Properties predicted by machine learning for materials that may not exist (not simulated directly):

## Sr<sub>5</sub>V<sub>3</sub>O<sub>12</sub>F [P6<sub>3</sub>/m], substitutional Cl on the O site
ML-r2SCAN with HSE06 band edges results
remark: further charges may be stable
(0/+) charge transition level above the VBM: 3.56 eV

## FeAlSeO<sub>6</sub> [P-31c], O vacancy
ML-HSE06 results
remark: further charges may be stable
(0/+) charge transition level above the VBM: 1.84 eV